Estimated by a model fitted to DFT

At the ML-estimated r2SCAN+rVV10 level, cubic SrHg(110) on L12 NbIr3(111) shows a work of separation of 2.7 J/m².

At the ML-estimated r2SCAN+rVV10 level, P21/m Nb2Se3(10-1) on R-3m NaLuS2(0001) (remark: this method failed a lab check: work of separation) shows a work of separation of 0.4 J/m².

At the ML-estimated r2SCAN+rVV10 level, orthorhombic Cu2GeTe3(010) on tetragonal Mo3B2(100) shows a work of separation of 2.5 J/m².

At the ML-estimated r2SCAN+rVV10 level, cubic ScSe(100) on orthorhombic Sb2S3(100) (remark: this method failed a lab check: work of separation) shows a work of separation of 0.9 J/m².